Machine-learning estimates for possibly hypothetical materials.

Task: estimate the ML-r2SCAN+rVV10 with HSE06 band edges result for the HfN(100)/1L-GaS junction (remark: this method failed a lab check).
Answer: n-type SBH 0.6 eV

Q: What does ML-r2SCAN meta-GGA give for the (210) surface of PtPd3 (Pm-3m)?
A: The energy of hydrogen adsorption with the regularized-restored SCAN (r²SCAN) functional is -0.7 eV.

Q: What does ML-r2SCAN+rVV10 give for amorphous Zr0.29As0.21P0.5 (remark: a learned potential made the glass)?
A: The mass density is 4.9 g/cc.

Q: What does ML-r2SCAN with HSE06 band edges give for a vacant gold site (Va_Au) in tetragonal KAuF4 (I4/mcm) (remark: further charges may be stable)?
A: The donor level (0/+) above E_v is 1.3 eV.

Task: estimate the ML-r2SCAN+rVV10 result for amorphous Sn0.79In0.12Zn0.09Ox (remark: a learned potential made the glass).
Answer: energy of formation from the elements -1.7 eV/atom

Q: What does ML-r2SCAN+rVV10 give for tetragonal La4In2O (I4/mmm)?
A: The formation energy from the elements is -1.3 eV/atom.

Q: What does ML-r2SCAN with HSE06 band edges give for a vacant silver site (Va_Ag) in orthorhombic Ag2MgSiS4 (Pmn2_1) (at the allowed chemical potentials that minimize its formation energy) (remark: further charges may be stable)?
A: The E_form (E_F at midgap) is -0.2 eV.

Task: estimate the ML-r2SCAN+rVV10 result for a-PbO–SiO2–BaO–TeO2 (51 mol% PbO, 25 mol% SiO2, 15 mol% BaO, 9 mol% TeO2) (remark: a learned potential made the glass).
Answer: mass density 6.5 g/cc